Values estimated by a neural network for possibly hypothetical materials

formula; symmetry; system; functional; remark; valence band maximum below the vacuum level [eV]
MgZnBe₂Te₄; C222₁, #20; (011) facet; ML-r2SCAN meta-GGA; -; 5.69
TlLaCr2O6; Pmc21; (100) surface; ML-r2SCAN meta-GGA; -; 4.83
CsAl₅S₈; C2/m, #12; (201) facet; ML-r2SCAN meta-GGA; -; 5.38
BaCO₃ (barium carbonate); P2₁/m, #11; (001) facet; ML-r2SCAN+rVV10; -; 5.33
SrCaAgBi; F-43m; (111) surface; ML-r2SCAN meta-GGA; -; 2.85
Tl₂Zn₂CdHg₄Se₁₈; Pnma, #62; (001) facet; ML-r2SCAN+rVV10; -; 5.09
SrCO₃ (strontium carbonate); P6̄2m, #189; (101̄0) facet; ML-r2SCAN meta-GGA; -; 5.40
CaBe₂Sb₂; P3̄m1, #164; (101̄1) facet; ML-r2SCAN+rVV10; -; 3.89
SiB3; Imma; (010) surface; ML-r2SCAN meta-GGA; -; 4.98
Hf₃O₅(O₂); P2₁/m, #11; (100) facet; ML-r2SCAN+rVV10; -; 6.85
Bi₃AlSe₆; R3̄m, #166; (0001) facet; ML-r2SCAN+rVV10; -; 6.06
SrBe₂N₂; I4/mcm, #140; (001) facet; ML-r2SCAN meta-GGA; -; 1.39
CaSc₂O₄ (calcium scandium oxide); Pmmn, #59; (101) facet; ML-r2SCAN meta-GGA; -; 5.53
CdSmGaS4; P-1; (001) surface; ML-r2SCAN meta-GGA; 4f levels left out; 6.36
KLiPbO₃; R3̄, #148; (022̄1) facet; ML-r2SCAN meta-GGA; -; 4.75
KAgMg₂As₂; P1̄, #2; (001) facet; ML-r2SCAN+rVV10; -; 2.24
Na2CeAg2S4; C2/m; (31-1) surface; ML-r2SCAN meta-GGA; -; 4.96
PbBa(BO3)2; R-3; (21-34) surface; ML-r2SCAN meta-GGA; -; 5.91
BiP₅; Cmc2₁, #36; (010) facet; ML-r2SCAN+rVV10; -; 4.67
CsAu (caesium auride); F4̄3m, #216; (110) facet; ML-r2SCAN+rVV10; -; 4.52
Li₆MgBr₈; Fm3̄m, #225; (110) facet; ML-r2SCAN meta-GGA; -; 7.04
β-zinc molybdenum oxide; -; (010) facet; ML-r2SCAN meta-GGA; -; 7.39
KSb; P212121; (011) surface; ML-r2SCAN meta-GGA; -; 2.61
CsAuGe; Cmce; (010) surface; ML-r2SCAN+rVV10; -; 2.01
Nd₄C₃O₄; P1̄, #2; (001) facet; ML-r2SCAN meta-GGA; 4f levels left out; 4.36
MgCdS2; P-4m2; (113) surface; ML-r2SCAN+rVV10; -; 6.41
InGa₂P₃; Cc, #9; (010) facet; ML-r2SCAN+rVV10; -; 5.51
LiAc₄AgO₈; Cmmm, #65; (100) facet; ML-r2SCAN meta-GGA; -; 4.32
YSb₃S₆; P2₁/m, #11; (001) facet; ML-r2SCAN meta-GGA; -; 6.01
Pb₂ThS₄; I4̄2d, #122; (103) facet; ML-r2SCAN meta-GGA; -; 5.43
GdTeCl; P4/nmm, #129; (211) facet; ML-r2SCAN+rVV10; -; 5.34
K₃Cu₃P₂; R3̄m, #166; (011̄2) facet; ML-r2SCAN meta-GGA; -; 2.15